ML estimates for real and hypothetical materials (not calculations):

Te-As-Sb-Ga glass (35 at.% As, 12 at.% Sb and 11 at.% Ga, balance Te) was studied in ML-HSE (remark: a learned potential made the glass), where its estimated E_gap (excl. tail states) equals 1.39 eV.
S-Si-As glass (9 at.% Si and 7 at.% As, balance S) was studied in ML-r2SCAN+D3 (remark: a learned potential made the glass), where its estimated E_gap (excl. tail states) equals 2.49 eV.
amorphous Ta56Si44 oxynitride with 34% N was studied in ML-HSE (remark: a learned potential made the glass), where its estimated band gap (tail states included) equals 3.22 eV.
Within ML-r2SCAN+D3, Se-Si-Ge glass (24 at.% Si and 22 at.% Ge, balance Se) (remark: a learned potential made the glass) is found to have an estimated E_gap (excl. tail states) of 1.79 eV.
amorphous Si93Sc7 oxide was studied in ML-HSE (remark: a learned potential made the glass), where its estimated band gap (tail states included) equals 6.24 eV.
Within ML-HSE, tin silicon scandium oxide glass (Si/(Sn+Si+Sc) = 0.28, Sc/(Sn+Si+Sc) = 0.07) (remark: a learned potential made the glass) is found to have an estimated band gap (tail states included) of 3.99 eV.
amorphous Al54Se36Sc10 oxynitride with 10% N was studied in ML-r²SCAN (remark: a learned potential made the glass), where its estimated band gap (tail states included) equals 3.10 eV.
magnesium titanium oxide glass (Mg₀.₈₇Ti₀.₁₃O₁.₁₃) was studied in ML-r²SCAN (remark: a learned potential made the glass), where its estimated band gap (tail states included) equals 3.30 eV.
Within ML-HSE, MgSiON glass (27.8 at.% Mg, 17.8 at.% Si, 36.5 at.% O and 18 at.% N) (remark: a learned potential made the glass) is found to have an estimated band gap (tail states included) of 3.90 eV.
LaGaON glass (23.2 at.% La, 20.5 at.% Ga, 37.7 at.% O and 18.6 at.% N) was studied in ML-r²SCAN (remark: a learned potential made the glass), where its estimated band gap (tail states included) equals 2.61 eV.
amorphous Si55La32Al13 oxide was studied in ML-r²SCAN (remark: a learned potential made the glass), where its estimated band gap (tail states included) equals 4.50 eV.
amorphous Si86Hf9Mg5 oxide was studied in ML-r²SCAN (remark: a learned potential made the glass), where its estimated band gap (tail states included) equals 4.69 eV.